These calculated values have been blurred a little, so none is exact.

[approximate r2SCAN meta-GGA] The change in the band offsets of Si₀.₅Ge₀.₅ relative to Ge for lead replacing germanium or silicon at the interface of Si₀.₅Ge₀.₅ grown on (001)-oriented germanium (impurity sheet density 1.55×10¹⁴ cm⁻²) (remark: the alloy is an ordered stand-in) is -0.01 eV.
The entry for N in place of As or P at the interface of In0.5Al0.5As on InP(001) (0.72×10¹⁴ per cm²) records the approximate r2SCAN meta-GGA shift of the VBO and CBO (In₀.₅Al₀.₅As − InP) as about -0.02 eV.
This section concerns O_i at the Ge/Si(001) heterointerface (impurity sheet density 0.84×10¹⁴ cm⁻²) (remark: a nearly equal site gives another shift), whose band offset shift (Ge − Si) in approximate r2SCAN meta-GGA is about 0.0 eV.
The approximate r2SCAN meta-GGA result for the shift of the VBO and CBO (InAs − GaSb) of P in place of Sb at the interface of InAs on GaSb(001) (0.66×10¹⁴ per cm²) is 0.01 eV.
Note that the approximate HSE06 hybrid DFT change in the band offsets of GaAs relative to Ge for C_Ge at the GaAs/Ge(001) heterointerface (impurity sheet density 1.55×10¹⁴ cm⁻²) is 0.06 eV.
The table lists the approximate r2SCAN meta-GGA band offset shift (Ge − Si) for a substitutional Sn impurity (Ge or Si site) at the Ge-on-Si(110) interface (impurity sheet density 0.8×10¹⁴ cm⁻²) as about 0.00 eV.
Our approximate HSE06 hybrid DFT estimate of the shift of the VBO and CBO (Al₀.₂₅Ga₀.₇₅As − GaAs) for substitutional N on the As site at the Al₀.₂₅Ga₀.₇₅As/GaAs(001) interface (impurity sheet density 1.56×10¹⁴ cm⁻²) is 0.05 eV.
[approximate r2SCAN meta-GGA] The shift of the VBO and CBO (In₀.₅Al₀.₅As − InP) for substitutional B on the Al or In site at the In₀.₅Al₀.₅As/InP(001) heterointerface (impurity sheet density 0.72×10¹⁴ cm⁻²) is 0.01 eV.
The change in the band-edge discontinuities (germanium minus Si₀.₂₅Ge₀.₇₅) for the O interstitial at the interface between the Ge layer and the underlying Si₀.₂₅Ge₀.₇₅(001) (impurity sheet density 0.79×10¹⁴ cm⁻²) (remark: the alloy is an ordered stand-in), according to approximate r2SCAN meta-GGA, is 0.0 eV.
The approximate HSE06 hybrid DFT data give the shift of the VBO and CBO (AlAs − GaAs) for Sc in place of Al or Ga at the interface of AlAs on GaAs(001) (1.56×10¹⁴ per cm²) as about 0.04 eV.
Checked the approximate r2SCAN meta-GGA change in the band offsets of GaP relative to Si for interstitial O at the GaP/Si(001) interface (impurity sheet density 0.84×10¹⁴ cm⁻²) and got about 0.01 eV.
